Machine-learning estimates for known or invented materials.

[ML-r²SCAN+rVV10] Y2CdCu (R-3m): reflectance at the dip minimum = 38.7 %
[ML-r2SCAN] hexagonal LiRu (P-6m2, hexagonal): reflectance at the dip minimum = 55.8 %
[ML-r2SCAN] trigonal Mg4Al5Rh2 (P-31c, trigonal): reflectance at the dip minimum = 56.7 %
[ML-r²SCAN+rVV10] Ca4CoP4Pd (P3m1): reflectance at the dip minimum = 30.4 %
[ML-r2SCAN] monoclinic NiCuSb2 (Pm, monoclinic): reflectance at the dip minimum = 51.5 %
[ML-r2SCAN] tetragonal SrPd4Zn8 (I4/mmm, tetragonal): reflectance at the dip minimum = 44.6 %
[ML-r²SCAN+rVV10] tetragonal Sr2As (I4/mmm, tetragonal): reflectance at the dip minimum = 25.7 %
[ML-r2SCAN] cubic PtP3 (Im-3, cubic): reflectance at the dip minimum = 36.1 %
[ML-r²SCAN+rVV10] tetragonal TaNb2Sb (P4/nmm, tetragonal): reflectance at the dip minimum = 48.8 %
[ML-r2SCAN] hexagonal Hf2BAs (P63/mmc, hexagonal): reflectance at the dip minimum = 36.7 %
[ML-r2SCAN] hexagonal K7TaAg7W4 (P63/mmc, hexagonal): reflectance at the dip minimum = 42.8 %
[ML-r2SCAN] tetragonal Ti4MnIr (P4/mmm, tetragonal): reflectance at the dip minimum = 49.4 %